A fitted model's guesses for materials that may not exist.

With ML-r²SCAN+rVV10, we obtain for SrY2O4 (001) on a CoSn2 (101) substrate (remark: this method failed a lab check) an interfacial work of separation of 0.85 J m⁻². With ML-r²SCAN+rVV10, we obtain for C2/m Ni3Sn4(001) on P63/mmc MoSe2(0001) (remark: this method failed a lab check) an interfacial work of separation of 0.54 J m⁻². Calculations on Cmcm FeAl6(001) on Fm-3m BaS(100) with ML-r²SCAN+rVV10 (remark: this method failed a lab check) yield an interfacial work of separation of 0.84 J m⁻². With ML-r²SCAN+rVV10, we obtain for TaC (100) on a Bi2MoO6 (100) substrate (remark: this method failed a lab check) an interfacial work of separation of 1.50 J m⁻².